Surrogate-model predictions

Calculations on a nearest-neighbor pair of interstitial lithium and zirconium at a tungsten site in bulk 2H-WSe2 with surrogate HSE06 yield a binding energy (positive if they attract) (Fermi level at mid-gap) of 0.89 eV.
Calculations on a vacancy on the N site beside Na replacing a B atom in bulk hexagonal BN with ML-estimated HSE06 yield a neutral-state association energy of 6.66 eV.